Estimated by a model fitted to DFT

1. Pb (100)/Ar (111) stack: estimated r²SCAN+rVV10 (remark: this method failed a lab check: work of separation) work of separation 0.15 J/m²
2. CaMg2As2 (10-11)/Mg2Si (111) stack: estimated r²SCAN+rVV10 work of separation 1.03 J/m²
3. Pt2Te3 (0001)/BaPbO3 (110) stack: estimated r²SCAN+rVV10 (remark: this method failed a lab check: work of separation) work of separation 0.75 J/m²
4. ScAl3 (100)/SrNb4O6 (001) stack: estimated r²SCAN+rVV10 work of separation 1.97 J/m²
5. P6/mmm YSi2(11-20) on Im-3m Li(110): estimated r²SCAN+rVV10 work of separation 1.51 J/m²
6. MoC (11-20)/K2MgH4 (001) stack: estimated r²SCAN+rVV10 (remark: this method failed a lab check: work of separation) work of separation 0.74 J/m²
7. LaBi (100)/Pd4Se (001) stack: estimated r²SCAN+rVV10 work of separation 2.31 J/m²
8. Pd7Se4 (010)/Ba2HfS4 (110) stack: estimated r²SCAN+rVV10 (remark: this method failed a lab check: work of separation) work of separation 1.25 J/m²
9. Zr3O (0001)/Cs2GeF6 (111) stack: estimated r²SCAN+rVV10 (remark: this method failed a lab check: work of separation) work of separation 0.55 J/m²
10. Pm-3m TbHg(110) on P4/nmm TaMoN(001): estimated r²SCAN+rVV10 work of separation 2.04 J/m²
11. TaNi3 (010)/monoclinic MoO2 (10-1) stack: estimated r²SCAN+rVV10 work of separation 2.77 J/m²
12. P63/mmc Lu(0001) on I4/mcm Mo2B(001): estimated r²SCAN+rVV10 work of separation 3.83 J/m²
13. PdHg (110)/YCu5 (11-21) stack: estimated r²SCAN+rVV10 work of separation 2.6 J/m²
14. bcc W (110)/V3Si (100) stack: estimated r²SCAN+rVV10 work of separation 5.23 J/m²
15. I4/mmm Sr3Ti2O7(001) on I41/a CaZnF4(001): estimated r²SCAN+rVV10 work of separation 0.97 J/m²
16. InN (10-10)/FeAs2 (001) stack: estimated r²SCAN+rVV10 work of separation 1.86 J/m²